| Formula | Space group | Theory | Result |
|---|---|---|---|
| hexagonal Sr3Ta6Ge4O26 | P-62m | ML-HSE06 | electronic polarisability 56.6 Å³ per formula unit |
| rhombohedral Mn2Pd4GaSn | R-3m | ML-r2SCAN | transport spin polarisation 40 % |